Surrogate-model predictions

When barium incorporated on the hafnium sublattice adjacent to cobalt at an interstitial site in monoclinic HfO$_{2}$ is calculated with surrogate hybrid DFT (HSE06) (remark: shallow levels aren't counted), the transition level above valence band (-1/-2) is 4.52 eV.
We ran estimated hybrid DFT (HSE06) on nitrogen incorporated on the sulfur sublattice adjacent to zinc incorporated on the molybdenum sublattice in molybdenite (MoS$_{2}$) [P6$_{3}$/mmc] and found that its binding energy (positive if they attract) (between neutral defects) is 0.32 eV.